# Neural-network predictions

1. trigonal PdRhS2Y4 (P-3): ML-r2SCAN meta-GGA bulk modulus 85 GPa
2. trigonal K3S2Te (P321), (10-12) surface: ML-r2SCAN+rVV10 surface energy 0.30 J/m2
3. orthorhombic In2SeTe2 (Imm2), Se vacancy, at the allowed chemical potentials that minimize its formation energy: ML-r2SCAN with HSE06 band edges (remark: further charges may be stable) formation energy with Fermi level in mid gap 0.97 eV
4. orthorhombic K4O12U3Y (Cmcm): ML-r2SCAN meta-GGA predicted band gap 1.27 eV
5. SrSn0.5Ti0.5O3/BaZr0.5Ge0.5O3 on KNbO3(001): an ML model of a dielectric-dependent hybrid + SOC (remark: this method failed a lab check) hole barrier from the first layer into the second -0.06 eV
6. Ca in the Ni matrix (T = 650 K): ML-r2SCAN meta-GGA free energy of segregation to grain boundaries -1.61 eV
7. Pt in the Co matrix (T = 400 K): ML-r2SCAN meta-GGA free energy of segregation to grain boundaries -0.32 eV
8. monoclinic Al6Mg9Sr2Zn (C2/m): ML-r2SCAN meta-GGA phonon-limited resistivity at 300 K 25.6 μΩ cm
9. amorphous SiO2/HfO2 with an oxide layer of 50% Be and 50% Lu, at 10.9×10¹⁴ cations/cm²: ML-r2SCAN meta-GGA (remark: a learned potential made the glass; this method failed a lab check; the HfO2 is largely crystalline) threshold shift -0.130 V
10. orthorhombic Se2TeY4 (Cmcm): ML-r2SCAN+rVV10 predicted band gap 0.00 eV
11. orthorhombic IrMg39Nb2Ni18 (Immm): ML-r2SCAN meta-GGA predicted band gap 0.00 eV
12. tetragonal As4Cd2GeSi (I-4), 300 K: ML-r2SCAN+rVV10 isotopically pure lattice thermal conductivity 6.7 W/(m K)
13. monoclinic AsFeSn (P2_1), (10-1) surface: ML-r2SCAN+rVV10 work function 4.59 eV
14. Ni5Nb(RbO4)6 (R3): ML-r2SCAN+U hole mass 25.2 m_e
15. orthorhombic InNaO6Se2 (Pnma): ML-r2SCAN meta-GGA mean electron effective mass 0.89 m_e
16. monoclinic BiP3Te6 (Pm): ML-r2SCAN+rVV10 bulk modulus 25.6 GPa
17. melt-quenched amorphous 24.2Ga2O3–42.2ZnO–33.5SiO2 (mol%): ML-r2SCAN meta-GGA (remark: a learned potential made the glass) static dielectric constant 9.2
18. amorphous Si71B18Al7W4 oxide: ML-r2SCAN+rVV10 (remark: a learned potential made the glass) formation energy -2.87 eV/atom
19. monoclinic C2H5NaO6P2Zn (P2_1/c), N substitutional on O: ML-r2SCAN+rVV10 with HSE06 band edges (remark: further charges may be stable) transition level above valence band (+1/0) 0.43 eV
20. triclinic Al11Mn4 (P-1), vacancy-mediated Al self-diffusion, path: the easiest: ML-r2SCAN on a learned potential's paths migration barrier 0.57 eV
21. NiAs2/GaSb (001) stack: ML-r2SCAN with HSE06 band edges (remark: this method failed a lab check) electron barrier 0.47 eV
22. monoclinic CsIr2O7P (P2/c), (121) surface, from the bulk band edges: ML-r2SCAN+U ionization energy 5.72 eV
23. melt-quenched amorphous 56ZnO–22HfO2–11TeO2–11ZrO2 (mol%): ML-r2SCAN+rVV10 (remark: a learned potential made the glass) Young's modulus 100 GPa
24. monoclinic Cs2In6MnS6Te5 (P2_1): ML-r2SCAN+rVV10 (remark: without LO-TO splitting) highest zone-center phonon frequency 320 cm-1